Estimates for ideal, clean interfaces

[ML-estimated r2SCAN+rVV10] monoclinic InTaO4(110) grown on zinc-blende AlSb(110): work of separation = 1.07 J m⁻²
[ML-estimated r2SCAN+rVV10] hexagonal FeSn(20-21) grown on hexagonal Ti(10-11): work of separation = 3.48 J m⁻²
[ML-estimated r2SCAN+rVV10] rutile IrO2(100) grown on rutile RuO2(101): work of separation = 3.29 J m⁻²
[ML-estimated r2SCAN+rVV10] hexagonal La(0001) grown on cubic Ir(110): work of separation = 4.81 J m⁻²
[ML-estimated r2SCAN+rVV10] β-WP2(010) grown on cubic YN(100) (remark: this method failed a lab check: work of separation): work of separation = 1.05 J m⁻²
[ML-estimated r2SCAN+rVV10] Fe(110) on B-ended ZrB2(0001) (aluminium diboride structure) (remark: this method has passed no lab check, and failed one on pairs that react): work of separation = 5.28 J m⁻²
[ML-estimated r2SCAN+rVV10] tetragonal WSi2(001) grown on hexagonal Sc5Ge3(10-10): work of separation = 3.52 J m⁻²
[ML-estimated r2SCAN+rVV10] Pm-3m Ti3InN(111) on Fd-3m ZnFe2O4(111) (remark: this method failed a lab check: work of separation): work of separation = 3.12 J m⁻²
[ML-estimated r2SCAN+rVV10] tetragonal V3B2(110) grown on monoclinic Nb2Se(001): work of separation = 3.02 J m⁻²
[ML-estimated r2SCAN+rVV10] monoclinic ZrTe3(001) grown on tetragonal InGaAs2(001) [zincblende (100)] (remark: this method failed a lab check: work of separation): work of separation = 0.4 J m⁻²
[ML-estimated r2SCAN+rVV10] tetragonal Hf2Si(001) grown on rhombohedral CuAlO2(11-20) (remark: this method failed a lab check: work of separation): work of separation = 2.3 J m⁻²
[ML-estimated r2SCAN+rVV10] Pnma IrSi(011) on Ibam Ba2ZnSb2(011) (remark: this method failed a lab check: work of separation): work of separation = 1.58 J m⁻²
[ML-estimated r2SCAN+rVV10] Pm-3n Nb3Ge(110) on P63/mmc Ti2AlC(0001): work of separation = 4.15 J m⁻²
[ML-estimated r2SCAN+rVV10] D0a TaNi3(100) grown on cubic Li2Te(110) (remark: this method failed a lab check: work of separation): work of separation = 1.33 J m⁻²
[ML-estimated r2SCAN+rVV10] foordite SnNb2O6(100) grown on hexagonal AlN(11-20): work of separation = 1.23 J m⁻²
[ML-estimated r2SCAN+rVV10] R-3m B13C2(01-15) on F-43m GaP(110) (remark: this method failed a lab check: work of separation): work of separation = 2.01 J m⁻²